- P-4m2 InGaSb2 (100) [zincblende (110)]/P-4m2 AlInP2 (112) [zincblende (110)]: ML-r2SCAN+rVV10 with HSE06 band edges valence band discontinuity ΔE_v (positive if higher in InGaSb2) 1.0 eV